* TaB(131) (Cmcm, no. 63): ML-r2SCAN meta-GGA work function 3.79 eV
* trigonal La2O3 (01-11)/rhombohedral KErTe2 (10-14) heterojunction: ML-r2SCAN+rVV10 with HSE06 band edges (remark: 4f levels left out) valence offset (film less substrate) -2.59 eV
* Ru3Fe(10-13) (P6_3/mmc, no. 194): ML-r2SCAN meta-GGA work function 4.69 eV
* MgBO2 (Ima2, no. 46), at 300 kelvin: ML-r2SCAN meta-GGA isotopically pure lattice thermal conductivity 11.7 W/(m K)
* Ga3RuRh2 (P4/mmm, no. 123): ML-r2SCAN meta-GGA shear modulus 97 GPa
* Sn6AlBiO16 (Cm, no. 8), oxygen vacancy (V_O): ML-HSE06 hybrid DFT (remark: further charges may be stable) transition level above valence band (+1/0) 1.58 eV
* Cs3GaSe4Ni4O24 (P1, no. 1): ML-r2SCAN meta-GGA estimated band gap 0.58 eV
* amorphous Ca0.54Ba0.46Ox: ML-r2SCAN meta-GGA (remark: a learned potential made the glass) static dielectric constant 15.9
* Ru (P63/mmc), dilute Ti solute: ML-r2SCAN meta-GGA heat of solution from its element -1.09 eV
* Ca3Sr2P4 (P312, no. 149): ML-HSE06 hybrid DFT estimated band gap 1.49 eV
* amorphous Ge0.64K0.24W0.12O1.76: ML-r2SCAN with HSE06's shift (remark: a learned potential made the glass; this method failed a lab check) estimated Tauc gap 4.53 eV
* BiPt9Zr2 (P4/mmm, no. 123), neutral zirconium vacancy (V_Zr), μ_Zr at the Zr-rich limit: ML-r2SCAN meta-GGA defect formation energy 3.77 eV
* amorphous Si0.38As0.27Ga0.25Te0.1: ML-r2SCAN+rVV10 (remark: a learned potential made the glass) density 4.38 g/cm³
* Ti (P6_3/mmc, no. 194), dilute Si dopant: ML-r2SCAN meta-GGA heat of solution from its element -1.37 eV
* Fe21Li2O33 (C2/c, no. 15): ML-r2SCAN+U and HSE06 static permittivity 17.1
* Fm-3m BaF2(110) on Cmce P(010): ML-r2SCAN+rVV10 (remark: this method failed a lab check) work of separation 0.28 J/m²